Estimates, from a fitted model

Columns: ML-estimated Poisson's ratio σ; ML-estimated atomic volume [Å³]
Al$_2$BaDy$_2$O$_7$: 0.25 12.2
BaAl2Sm2O7 (I4/mmm): 0.24 12.1
Au$_2$Se: 0.45 23
B$_6$N: 0.15 7.1
Ti3Si0.1Ge0.9C2: 0.20 12.2
Ta$_5$As$_3$: 0.30 17.1
Y$_{0.98}$Sr$_{0.02}$CrO$_3$: 0.27 10.9
Cr$_3$S: 0.25 12.6
CAlFe$_2$: 0.26 10.5
Mn$_2$AlZn$_2$: 0.25 14.6
Ge$_4$Cu$_3$: 0.30 15.7
YCo: 0.31 20
Mg$_{0.01}$Cd$_{0.99}$H$_2$O$_2$: 0.30 9.9
CrCoIr: 0.25 12.4
Hf0.78Ta0.22: 0.35 21
ZnZrPd$_2$As$_2$ (F$\bar{4}$3m): 0.34 17.2
Sr2EuTa2O8: 0.27 14.0
Ag0.97Rh0.03 (Fm-3m): 0.36 17.0
BH$_{12}$WC$_4$: 0.28 8.7
Pr$_6$TaIn$_2$N$_3$: 0.27 23
Pr4CdRu: 0.33 29
Ag$_{0.4}$Na$_{0.6}$Cl (Fm$\bar{3}$m): 0.34 22
Rb$_3$LiH$_5$P$_3$: 0.24 21
Ca$_2$CN$_2$: 0.30 15.7